Approximate values from a learned model for possibly hypothetical materials:

According to ML-r2SCAN meta-GGA, the interface between TiTl and HfO2, with 4.5 interfacial O atoms per nm² (remark: a learned potential made the glass; this method failed a lab check) has an effective work function (EWF) of 3.86 eV.
At the ML-r2SCAN meta-GGA level, tetragonal GaNa6RbS5 (I-42d) shows an orientation-averaged linear expansion coefficient α(300 K) of 26.6 ppm/K.
According to ML-r2SCAN meta-GGA, Na2Mg3(SeO3)4 (C2/c) has a formation energy per atom of -1.73 eV/atom.
According to ML-r2SCAN meta-GGA, monoclinic BiNaCl4 (P21/c) (remark: without LO-TO splitting) has a highest Γ-point phonon frequency of 269 cm⁻¹.
According to ML-r2SCAN+rVV10, amorphous Zr91Au9 at 2.375 g/cm³ (remark: a learned potential made the glass) has a formation energy of 0.06 eV/atom.
At the ML-HSE06 hybrid DFT level, trigonal W2NaCs3Se8 (P-3m1) shows an ε_∞ of 4.47.
According to ML-r2SCAN meta-GGA, Co2PdIr (I-4m2) has an unscreened plasma frequency of 5.02 eV.
At the ML-r2SCAN meta-GGA level, orthorhombic CrInZnS4 (Imma) shows a formation energy per atom of -0.93 eV/atom.
At the ML-r2SCAN+rVV10 level, Tl(0001) deposited on BeAl2O4(101) (olivine type) (remark: this method failed a lab check) shows a W_sep of 0.58 J/m2.
According to ML-r2SCAN meta-GGA, orthorhombic Zn3Cd2O5 (Pmn21) has a hole effective mass of 1.86 m_0.
At the ML-r2SCAN with HSE06's shift level, amorphous W–B–Ba–O–N (20.1 at.% W, 9.4 at.% B, 4 at.% Ba, 43.3 at.% O and 23.3 at.% N) (remark: a learned potential made the glass; this method failed a lab check) shows a predicted E_g (Tauc) of 3.31 eV.
At the ML-r2SCAN+rVV10 with HSE06 band edges level, the trigonal MgBr2(0001)/cubic UN2(110) heterojunction shows a band offset VBM(MgBr2) − VBM(UN2) of -3.66 eV.